Sc as a dilute alloying solute in rhombohedral Bi (elemental bismuth) (space group R-3m, No. 166) was studied in ML-r²SCAN+rVV10, where its heat of solution from its element equals -0.1 eV.

Within ML-r²SCAN with HSE06's shift, amorphous Ge0.09Te0.13Se0.78 (remark: a learned potential made the glass; this method failed a lab check) is found to have an estimated Tauc gap of 1.3 eV.

Within ML-PBE0, monoclinic TaAlNa2O5 (space group Cc, No. 9) is found to have an estimated band gap of 5.6 eV.

β-Al1.5In0.5O3/β-In0.25Ga1.75O3 on β-Al0.75In0.5Ga0.75O3(−201) was studied in an ML model of a dielectric-dependent hybrid with spin–orbit coupling (remark: this method failed a lab check), where its hole barrier from the first layer into the second equals -0.2 eV.

Within ML-r²SCAN+rVV10, triclinic C12H14N4O4 (space group P-1, No. 2) is found to have an energy of formation of -0.3 eV per atom.

cubic Laves phase Co2Sc was studied in ML-r2SCAN (remark: without LO-TO splitting), where its top optical phonon equals 311 cm⁻¹.

Within ML-r2SCAN, orthorhombic Sn3InMgCs3 (space group P212121, No. 19) (temperature: 300) is found to have a mean lattice thermal conductivity with one isotope of each element at 300 K by the Boltzmann equation in r2SCAN of 0.27 W/(m K).

Within ML-r2SCAN, Ir3Cu on top of silica (remark: a learned potential made the glass) is found to have a unrelaxed work of separation of 0.6 J/m².

tetragonal Pb2Rh2Mg5Ge4H5F (space group I-4m2, No. 119) was studied in ML-PBEsol, where its bulk modulus equals 65 GPa.

Within ML-r²SCAN+rVV10, a trigonal Au7Sn7Ga(0001) slab (space group P-3m1, No. 164) is found to have a surface energy of 0.7 J/m².

cubic Ti3MgB (space group Pm-3m, No. 221) was studied in ML-HSE06, where its estimated band gap equals 0.0 eV.

Within an ML model of a dielectric-dependent hybrid with spin–orbit coupling, the β-AlIn0.25Ga0.75O3/β-Al1.5In0.25Ga0.25O3 interface, (001) orientation, at the in-plane lattice constant of β-Ga2O3 (remark: this method failed a lab check) is found to have an electron barrier from the first layer into the second of 0.3 eV.

Within ML-r2SCAN, a tetragonal Fe5Cr3(001) slab (space group P-4m2, No. 115) is found to have a surface energy of 2.5 J/m².

The (010) surface of Zn3Te2Se (space group Cc) was studied in ML-r²SCAN+rVV10, where its surface energy equals 0.5 J/m².

an orthorhombic Pt3Ru3Ga6V3Mn3Hf8(100) slab (space group Pmmm, No. 47) was studied in ML-RPBE, where its adsorption energy of OH by RPBE equals -1.7 eV.

Within ML-vdW-DF-cx, rhombohedral Cr2Ra3S6 (space group R-3c, No. 167) is found to have an energy of formation of -1.4 eV per atom.

Within ML-r²SCAN+rVV10, tantalum(110)/yttrium orthosilicate (001) (remark: this method failed a lab check) is found to have a work of separation of 1.5 J/m².

Within ML-r²SCAN+rVV10, amorphous Ti0.51La0.25Ba0.15Zr0.09O1.72 (remark: a learned potential made the glass) is found to have a density of 5.0 g/cm³.

Within ML-r²SCAN+rVV10, monolayer Sb2Te3 on Zn(0001) is found to have a unrelaxed work of separation of 0.5 J/m².

bismuth(0001)/TiO2-terminated strontium titanate (001) was studied in ML-r²SCAN+rVV10 (remark: this method failed a lab check), where its work of separation equals 0.4 J/m².

A N_S center in rhombohedral Cd4SeS3 (space group R3m, No. 160) was studied in ML-r²SCAN+rVV10 with HSE06 band edges (remark: further charges may be stable), where its transition level above valence band (0/-1) equals 0.3 eV.

Within ML-HSE06 on a learned potential's paths, O migration by the vacancy mechanism in BiAlO3 (space group C2/c) (charge: -2, path: the easiest) is found to have a migration barrier of 0.6 eV.

a triclinic PbCdBa2S4(001) slab (space group P1, No. 1) was studied in ML-r2SCAN, where its ionization potential equals 4.8 eV.

Within ML-r²SCAN+rVV10 with HSE06 band edges, a H_i center in triclinic PoGe8Te7Se2S (space group P-1, No. 2) (in the growth limit that most favours this defect) (remark: further charges may be stable) is found to have a formation energy with Fermi level in mid gap of 1.4 eV.